These calculated values have been blurred a little, so none is exact

With approximate HSE06, we obtain for In at a site normally held by Hf next to the Zr-on-Hf substitution in baddeleyite-type HfO2 a binding energy (positive if they attract) (In_Hf(-1) + Zr_Hf(0) → In_Hf–Zr_Hf(-1)) of 0.15 eV.
Calculations on the C_O-Mg_Si complex in α-quartz SiO2 with approximate HSE06 (remark: C_O–Mg_Si(+1) may not be converged) yield a binding energy (positive if they attract) (C_O(+2) + Mg_Si(-1) → C_O–Mg_Si(+1)) of 7.92 eV.
Calculations on substitutional Nb on the Zr sublattice paired with Sc in place of one Zr atom in monoclinic ZrO2 with approximate HSE06 yield a charge-conserving binding energy for Nb_Zr(+1) + Sc_Zr(-1) → Nb_Zr–Sc_Zr(0) of 0.05 eV.
With approximate HSE06, we obtain for a complex of Si on the C sublattice and one C atom in an interstitial position at nearest-neighbour separation in 4H-SiC (remark: Si_C–C_i(+2) has rearranged away from the named sites) a binding energy (positive if they attract) (Fermi level at mid-gap) of 2.21 eV.